Rough figures, taken from calculations and perturbed at random.

Note on fluorine incorporated on the oxygen sublattice adjacent to nitrogen incorporated on the oxygen sublattice in anatase TiO2 (I41/amd): metastable transition level above valence band (+1/0) with approximate HSE06 is about 1.95 eV.
When the interface of AlAs on GaAs(001) is treated with approximate HSE06, the conduction band offset (AlAs less GaAs) is about 0.2 eV.
For carbon incorporated on the oxygen sublattice in rutile SnO2 (remark: C_O(+6) may not be converged; C_O(+4) may not be converged; the host may rearrange around C_O(+4); the host may rearrange around C_O(+6)), we find the approximate PBE0 transition level above valence band (+6/+4) to be 1.53 eV.
If approximate HSE06 is used for Sn on Si's site next to interstitial Cl in diamond cubic Si (Fd-3m), the resulting binding energy (positive if they attract) (Sn_Si(0) + Cl_i(0) → Sn_Si–Cl_i(0)) is about -0.17 eV.
The table lists the approximate r2SCAN+rVV10 with HSE06 band edges electron barrier from the lower sheet into the upper for HfSe2 on Mo0.5W0.5Te2 as -0.8 eV.
Q: What is the approximate r2SCAN+rVV10 with HSE06 band edges conduction offset (film less substrate) for a film of 4H SiC (11-20) on rhombohedral Ga2O3 (01-12)? A: 1.0 eV.
Q: What is the approximate r2SCAN lowest energy found relative to the nearest pair (charge -2, 4.16 Å apart) for nitrogen incorporated on the oxygen sublattice adjacent to yttrium incorporated on the hafnium sublattice in orthorhombic HfO2 (Pca21)? A: about -0.1 eV.
For Mg incorporated on Al or In sites at the In0.5Al0.5As/InP(001) heterojunction interface (areal density 1.43 × 10¹⁴ cm⁻²), we find the approximate HSE06 energy relative to the main interface site (in place of Al, in the interior of In0.5Al0.5As) to be -0.05 eV.
Method: approximate HSE06; property: binding energy (positive if they attract) (Fermi level at the valence band's top); structure: a missing gallium atom adjacent to a hydrogen interstitial in GaN; value: 2.55 eV.
If you need the work of separation for tetragonal MoO2 (100) on orthorhombic Si2CN4 (100) (remark: this method failed a lab check: work of separation), approximate r2SCAN+rVV10 gives 1.85 J/m².
Here the transition level above valence band (0/-1) for aluminum incorporated on the hafnium sublattice adjacent to titanium incorporated on the hafnium sublattice in baddeleyite-type HfO2 is given by approximate PBE0 as 1.0 eV.
The approximate r2SCAN (VASP, unrelaxed, k points: 4) functional places the shift of the electron barrier for a-Ti0.62(Si,Ge)0.38/Si0.5Ge0.5 contact sample #3 with Si-site As (plane 1, site #1, neighbors 3 × Ti, 2 × Ge, 1 × Si) at about -0.1 eV.
The approximate HSE06 result for the metastable transition level below conduction band (+2/+1) of nitrogen incorporated on the oxygen sublattice adjacent to nitrogen incorporated on the oxygen sublattice in argutite (GeO2) is about 1.86 eV.
The approximate r2SCAN data give the free energy of segregation to grain boundaries for Tl solute in Ru at 450 K as -1.09 eV.
